Estimated by a model fitted to DFT

estimated hybrid DFT (HSE06) run on ZB indium phosphide, defect pair of a silicon substitutional on indium and a nitrogen substitutional on phosphorus finished: complex binding energy for neutral pair from neutral constituents (positive if bound) = -0.09 eV
ML-predicted hybrid DFT (HSE06) run on wurtzite GaN (P63mc), Ti on Ga's site next to interstitial vanadium (V, which isn't a vacancy) finished: complex binding energy for Ti_Ga⁰ + vanadiumᵢ¹⁺ → (Ti_Ga–vanadiumᵢ)¹⁺ (positive if bound) = 0.79 eV
ML-estimated hybrid DFT (HSE06) run on monoclinic ZrO2 (P21/c), In on Zr's site next to interstitial Cl finished: complex binding energy for neutral pair from neutral constituents (positive if bound) = 2.42 eV
ML-estimated hybrid DFT (HSE06) run on zinc-blende GaP (F-43m), Mo on Ga's site next to Sc on Ga's site finished: complex binding energy for Fermi energy at mid-gap (positive if bound) = 0.13 eV